Machine-learning estimates, not calculations

| Compound | Method | Work of separation [J/m²] |
|---|---|---|
| AlB₂(10-12)/MnBi(10-10) | surrogate r²SCAN+rVV10 | 1.68 |
| K₂PtS₂(011)/CuInSe₂(110) | surrogate r²SCAN+rVV10 | 0.49 |